Output of a DFT surrogate for possibly hypothetical materials (not calculations):

Compound, Functional, Remark, Formation energy [eV atom⁻¹]
Fe0.79Hf0.06B0.15 amorphous alloy, ML-r²SCAN, a learned potential made the glass, 0.03
a-Zr0.74Y0.26O1.87, ML-r2SCAN+rVV10, a learned potential made the glass, -3.73
a-Zn0.93In0.07O1.04, ML-r2SCAN+rVV10, a learned potential made the glass, -1.54
Co0.75Si0.15B0.1 amorphous alloy, ML-r²SCAN, a learned potential made the glass, -0.04
a-Al0.68Si0.24Y0.08O1.62, ML-r2SCAN+rVV10, a learned potential made the glass, -3.20
a-Hf0.36Al0.34Ti0.3O1.83, ML-r2SCAN+rVV10, a learned potential made the glass, -3.44
a-Si0.62Al0.38O1.81, ML-r2SCAN+rVV10, a learned potential made the glass, -3.01
a-Sn0.37In0.28Zn0.19Hf0.16O1.67, ML-r2SCAN+rVV10, a learned potential made the glass, -2.08
"a-SiYBOxNy (Si:Y:B = 50:40:10, O:N = 49:51)", ML-r2SCAN+rVV10, a learned potential made the glass, -2.31
amorphous Si57Y32Zr11 oxide, ML-r2SCAN+rVV10, a learned potential made the glass, -3.33
a-Y0.67Ga0.33O1.5, ML-r2SCAN+rVV10, a learned potential made the glass, -3.25
a-Si0.43Mg0.3Zn0.27O1.43, ML-r2SCAN+rVV10, a learned potential made the glass, -2.67
a-Zr0.43Hf0.37Bi0.2O1.9, ML-r2SCAN+rVV10, a learned potential made the glass, -3.28
amorphous Ge32As38Se30, ML-r2SCAN+rVV10, a learned potential made the glass, -0.02
Fe0.73Nb0.18Si0.09 amorphous alloy, ML-r²SCAN, a learned potential made the glass, 0.05
a-Ge0.29As0.29Se0.42, ML-r2SCAN+rVV10, a learned potential made the glass, -0.07